{"formula": "H12 Mo1 N4 O4 Sn1", "sg": "I41/amd", "xc": "ML-r2SCAN+rVV10 shifted to the HSE06 gap", "Abbe value": 37.1}
{"formula": "Ba2Ga4AuGe3", "sg": "P-42m", "xc": "ML-r2SCAN meta-GGA", "imaginary part of the interband dielectric function at 1.25 eV": 28.4}
{"formula": "Sr3Th2ZrP6 (strontium thorium zirconium phosphide)", "sg": "C2/m", "xc": "ML-r2SCAN+rVV10", "density of states effective mass for electrons [mₑ]": 0.69}
{"formula": "Y9Al3Sn6Pt16Rh17", "sg": "Amm2", "xc": "ML-r2SCAN meta-GGA", "imaginary part of the interband dielectric function at 2 eV": 21.6}